Approximate values from a learned model for real and hypothetical materials:

ML-r2SCAN+U and HSE06 run on hexagonal Zr3Cr2Ge6O20 [P63mc] finished: C33 = 239 GPa
ML-r2SCAN run on orthorhombic Li6La22Ga9Au4C2 [Cmm2] finished: C12 = 28 GPa